| Formula | Space group | System | Theory | Remark | Result |
|---|---|---|---|---|---|
| monoclinic Ba5Pt2 | C2/c | - | ML-DFT (r2SCAN) | - | figure of merit ρ0λ 46.3 ×10⁻¹⁶ Ω m² |
| orthorhombic lithium thioantimonite | Pna21 | native sulfur interstitial, in the growth environment that most promotes this defect | ML-r2SCAN with HSE06 band edges | further charges may be stable | defect formation energy at the valence band maximum (q = +2) 0.19 eV |
| hexagonal Nb4AuN2Se | P-6m2 | - | ML-DFT (r2SCAN) | - | density of states at the Fermi level 0.414 per eV per atom |
| triclinic ScAl7Te16O44 | P1 | - | ML-r2SCANh | - | predicted fundamental gap including spin–orbit effects 4.10 eV |
| tetragonal As12SbAl3 | P4/mmm | - | ML-DFT (r2SCAN) | - | absorptive part of the interband relative permittivity at 0.75 eV 24.6 |
| monoclinic C4H12CuTe2O4 | P21/c | - | ML-r2SCAN+rVV10 | - | volume magnetization μ0M 0.043 T |
| orthorhombic Ti5Ir6Zn | Cmmm | - | ML-DFT (r2SCAN) | - | Fermi-level density of states 0.672 per eV per atom |
| TiScNi | P4/nmm | - | ML-DFT (r2SCAN) | - | lowest bare plasma energy over all polarisations 2.76 eV |
| orthorhombic Sr3Pd4Al4 | Immm | - | ML-DFT (r2SCAN) | - | root-mean-square Fermi velocity 5.60 ×10⁵ m/s |
| orthorhombic MnSnBi2 | Cmmm | - | ML-r2SCAN+rVV10 | - | solar absorptance of an opaque sample 27.5 % |
| tetragonal Y2Zn5Al9 | I4/mmm | - | ML-DFT (r2SCAN) | - | absorptive part of the interband relative permittivity at 1 eV 63 |
| orthorhombic Mn4Al16Ni15Rh5 | Immm | - | ML-DFT (r2SCAN) | - | longitudinal speed of sound 6.39 km s⁻¹ |